# ML estimates for possibly hypothetical materials

ML-r²SCAN+rVV10 predicts that Sr<sub>10</sub>Al<sub>3</sub>Sb<sub>3</sub> in Fmm2, No. 42 has a bulk modulus of 28.9 GPa.